Surrogate-model predictions

With estimated r²SCAN+rVV10, we obtain for Sr2Si(001) (Pnma) covered by MoC(11-20) (P-6m2) (remark: this method failed a lab check: work of separation) a work of separation of 2.01 J/m².
With estimated r²SCAN+rVV10, we obtain for IrSi(011) with a Sn(100) overlayer (remark: this method has passed no lab check, and failed one on pairs that react) a work of separation of 1.83 J/m².
With estimated r²SCAN+rVV10, we obtain for Zr-terminated ZrB2(0001) with a Pd(001) overlayer (remark: this method has passed no lab check, and failed one on pairs that react) a work of separation of 5.73 J/m².
Calculations on BaTiO3(110) (P4mm) covered by NaErS2(10-14) (R-3m) with estimated r²SCAN+rVV10 yield a work of separation of 0.84 J/m².